Predictions of a model fitted to DFT for materials that may not exist (not calculations).

We ran ML-r2SCAN on ordered Sr2AgHg0.5Cd1.5V3O12 [C2/c] and found that its volume magnetization μ0M is 0.00 T.